Rough figures, taken from calculations and perturbed at random

approximate HSE06 hybrid DFT predicts that the tungsten-vacancy pair (W(Hf)–Va(O)) in monoclinic HfO₂ [P2₁/c, monoclinic] has a (1+/0) level relative to the valence band maximum of 3.85 eV.